Machine-learning estimates, not calculations

1. Al (111) on a hexagonal NbN (10-10) substrate: ML-r²SCAN+rVV10 separation work 2.14 J/m2
2. Co2FeAl (110) on a NbAs2 (20-1) substrate: ML-r²SCAN+rVV10 separation work 2.91 J/m2